Tl0.8Cu0.2AsS2's room-temperature ML-estimated room-temperature thermal conductivity is 1.1 W/m·K. ML-estimated thermal conductivity k of K2SiTeO6 is 3.1 W/(m K) at RT.